Formula & Space group & Case & Functional & Ionization potential [eV] \\
\hline
monoclinic SbS3 & P2_1/m & (001) surface, from the bulk band edges & ML-HSE06 & 5.36 \\